These calculated values have been blurred a little, so none is exact

| formula | case | theory | pair binding energy for Fermi energy at the conduction band edge (positive if bound) [eV] |
|---|---|---|---|
| m-HfO2 | H_i–Zr_Hf | approximate HSE06 | 0.02 |